Predictions of a model fitted to DFT for known or invented materials (not simulated directly)

| Formula | Space group | Theory | c-axis hole effective mass [mₑ] |
|---|---|---|---|
| LiTlPu2O8 | Cmmm | ML-DFT-r2SCAN | 2.29 |